{"compound": "TiNiB (titanium nickel boride)", "space_group": "C2/m", "method": "ML-r²SCAN", "highest spin moment in any atom-centred sphere [Bohr magnetons]": 0.3}
{"compound": "VPt₁₄Zn intermetallic", "space_group": "P4/mmm", "method": "ML-r²SCAN", "highest spin moment in any atom-centred sphere [Bohr magnetons]": 1.3}
{"compound": "RhRu₄Ga₅ intermetallic", "space_group": "P1", "method": "ML-r²SCAN", "highest spin moment in any atom-centred sphere [Bohr magnetons]": 0.4}
{"compound": "Ni₂O₁₈Sr₆W₃Zn", "space_group": "P2/m", "method": "ML-r2SCAN+U", "highest spin moment in any atom-centred sphere [Bohr magnetons]": 1.7}
{"compound": "Eu₃SnSb₂ (europium tin antimonide)", "space_group": "Pm", "method": "ML-r²SCAN", "highest spin moment in any atom-centred sphere [Bohr magnetons]": 6.9}
{"compound": "CuNb₂O₆ (copper niobium oxide)", "space_group": "C2/m", "method": "ML-r2SCAN+U", "highest spin moment in any atom-centred sphere [Bohr magnetons]": 0.7}
{"compound": "NbMo₂Pd₈ intermetallic", "space_group": "C2/m", "method": "ML-r²SCAN", "highest spin moment in any atom-centred sphere [Bohr magnetons]": 0.6}
{"compound": "Zr3V3W3Se15S", "space_group": "Cm", "method": "ML-r2SCAN+rVV10", "highest spin moment in any atom-centred sphere [Bohr magnetons]": 1.7}
{"compound": "Y₂WCo₄Ga₃ intermetallic", "space_group": "P-4m2", "method": "ML-r²SCAN", "highest spin moment in any atom-centred sphere [Bohr magnetons]": 1.2}
{"compound": "Al₃Cu₆Fe₄Ga₁₃Ti₆", "space_group": "P2/m", "method": "ML-r²SCAN", "highest spin moment in any atom-centred sphere [Bohr magnetons]": 1.8}
{"compound": "V₃WS₆ (vanadium tungsten sulfide)", "space_group": "P6₃22", "method": "ML-r²SCAN", "highest spin moment in any atom-centred sphere [Bohr magnetons]": 1.2}
{"compound": "Ni₂TiPt₄Mg₃ intermetallic", "space_group": "P-4m2", "method": "ML-r²SCAN", "highest spin moment in any atom-centred sphere [Bohr magnetons]": 0.5}
{"compound": "Mn₆In₂Co intermetallic", "space_group": "P2₁/m", "method": "ML-r²SCAN", "highest spin moment in any atom-centred sphere [Bohr magnetons]": 3.8}
{"compound": "UIrGa", "space_group": "Amm2", "method": "ML-r²SCAN", "highest spin moment in any atom-centred sphere [Bohr magnetons]": 1.9}
{"compound": "U₄CdIn₄Co₃ intermetallic", "space_group": "P6₃/mmc", "method": "ML-r²SCAN", "highest spin moment in any atom-centred sphere [Bohr magnetons]": 2.2}
{"compound": "LaNiIn4", "space_group": "Pmma", "method": "ML-r²SCAN", "highest spin moment in any atom-centred sphere [Bohr magnetons]": 0.2}